Surrogate-model predictions.

Calculations on YbGeI₄ in No. 12 with ML-r²SCAN+rVV10 shifted to the HSE06 gap yield a refractive index n (λ → ∞) of 2.3.
With ML-r²SCAN+rVV10 shifted to the HSE06 gap, we obtain for NbOAt₃ in No. 5 a refractive index n (λ → ∞) of 2.9.
Calculations on Sc₂S₅O₁₃ in No. 2 with ML-r²SCAN+rVV10 shifted to the HSE06 gap yield a refractive index n (λ → ∞) of 1.8.
Calculations on Si₉H₁₄CdNaN₃O₁₀ in No. 2 with ML-r²SCAN+rVV10 shifted to the HSE06 gap yield a refractive index n (λ → ∞) of 1.6.
Calculations on Sc₂O₂S in No. 11 with ML-r²SCAN+rVV10 shifted to the HSE06 gap yield a refractive index n (λ → ∞) of 2.3.
Calculations on NaBiSeF₆ in No. 163 with ML-r²SCAN shifted to the HSE06 gap + SOC yield a refractive index n (λ → ∞) of 1.7.
With ML-r²SCAN+rVV10 shifted to the HSE06 gap, we obtain for HfVS₃ in No. 162 a refractive index n (λ → ∞) of 3.0.
With ML-r²SCAN+rVV10 shifted to the HSE06 gap, we obtain for C6H8Br4N4Pb in C2/c a refractive index n (λ → ∞) of 1.9.
With ML-r²SCAN+U shifted to the HSE06 gap, we obtain for LaMoS₄ in No. 15 a refractive index n (λ → ∞) of 2.9.
Calculations on RbPbBr₃ in No. 194 with ML-r²SCAN+U+rVV10 shifted to the HSE06 gap yield a refractive index n (λ → ∞) of 2.0.
With ML-r²SCAN shifted to the HSE06 gap, we obtain for KCO2F in P21/m a refractive index n (λ → ∞) of 1.47.
Calculations on Cu2ZnGeSe2S2 in Pmn21 with ML-r²SCAN shifted to the HSE06 gap yield a refractive index n (λ → ∞) of 2.8.
Calculations on Rb₃HgBr₆ in No. 15 with ML-r²SCAN+U+rVV10 shifted to the HSE06 gap yield a refractive index n (λ → ∞) of 2.2.
With ML-r²SCAN shifted to the HSE06 gap, we obtain for PbTeO₃ in No. 11 a refractive index n (λ → ∞) of 2.2.
Calculations on C₁₃H₁₃Bi in No. 4 with ML-r²SCAN+rVV10 shifted to the HSE06 gap yield a refractive index n (λ → ∞) of 1.9.
Calculations on C₂₄H₂₄FeCl₆O₂Se₂ in No. 2 with ML-r²SCAN+rVV10 shifted to the HSE06 gap yield a refractive index n (λ → ∞) of 1.8.